Estimated by a model fitted to DFT

* YGe$_3$(001)/Sm$_2$O$_2$S(0001): surrogate r²SCAN+rVV10 (remark: this method failed a lab check: work of separation) separation work 1.2 J/m²
* tetragonal ZrO$_2$(001)/CaZn$_2$As$_2$(0001): surrogate r²SCAN+rVV10 separation work 0.8 J/m²
* HfGe$_2$(021)/WC(10-10): surrogate r²SCAN+rVV10 separation work 2.6 J/m²
* TiS$_3$(10-1)/GaF$_3$(10-14): surrogate r²SCAN+rVV10 separation work 0.5 J/m²
* Ima2 Ca2Al2O5(010) on R-3c NdAlO3(11-20): surrogate r²SCAN+rVV10 separation work 2.7 J/m²
* CrB(111)/HfC(100): surrogate r²SCAN+rVV10 separation work 3.3 J/m²
* Pd(111) on WSi2(110) (molybdenum disilicide structure): surrogate r²SCAN+rVV10 (remark: this method has passed no lab check, and failed one on pairs that react) ideal work of separation (W$_{sep}$) 4.3 J/m²
* Ti$_2$O$_3$(0001)/WB$_2$(0001): surrogate r²SCAN+rVV10 separation work 2.9 J/m²
* Pt(111)/MnO$_2$(100): surrogate r²SCAN+rVV10 (remark: this method failed a lab check: work of separation) separation work 1.4 J/m²
* Tl(10-10)/ZrSi$_2$(001): surrogate r²SCAN+rVV10 separation work 1.2 J/m²
* film of Pt(111) on molybdenum disilicide-structured WSi$_2$(001): surrogate r²SCAN+rVV10 (remark: this method has passed no lab check, and failed one on pairs that react) ideal work of separation (W$_{sep}$) 4.9 J/m²
* Pm-3m AuZn(100) on Pm-3m PdCu3(111): surrogate r²SCAN+rVV10 separation work 3.1 J/m²
* Sr$_3$P$_2$O$_8$(01-12)/In$_4$Te$_3$(010): surrogate r²SCAN+rVV10 separation work 0.4 J/m²
* Fm-3m Pd(100) on I-42m Cu2HgSiTe4(001): surrogate r²SCAN+rVV10 (remark: this method failed a lab check: work of separation) separation work 2.3 J/m²
* YAg(110)/tetragonal HfO$_2$(100): surrogate r²SCAN+rVV10 (remark: this method failed a lab check: work of separation) separation work 2.6 J/m²
* PrMg$_2$(100)/VN(100): surrogate r²SCAN+rVV10 separation work 2 J/m²
* HfB$_{12}$(111)/ScB$_2$(0001): surrogate r²SCAN+rVV10 separation work 7.3 J/m²
* ScNi$_2$(110)/LiAlGe(110): surrogate r²SCAN+rVV10 (remark: this method failed a lab check: work of separation) separation work 3 J/m²
* ZrAl$_3$(101)/Tb$_2$O$_2$Te(103): surrogate r²SCAN+rVV10 (remark: this method failed a lab check: work of separation) separation work 1.8 J/m²
* NiAs(10-10)/Nb$_3$B$_4$(101): surrogate r²SCAN+rVV10 separation work 2.8 J/m²
* PrMg$_2$(110)/Te(10-10): surrogate r²SCAN+rVV10 (remark: this method failed a lab check: work of separation) separation work 2.5 J/m²
* Fm-3m YSe(100) on Pm-3m RuAl(110): surrogate r²SCAN+rVV10 separation work 2.2 J/m²
* Y$_3$Ge$_4$(001)/Rh(100): surrogate r²SCAN+rVV10 separation work 4 J/m²
* LaCuOS(001)/As$_2$Te$_3$(100): surrogate r²SCAN+rVV10 separation work 0.6 J/m²